crystal, space group, method, high-frequency dielectric constant
orthorhombic HfCl4, Fdd2, ML-HSE06, 3.01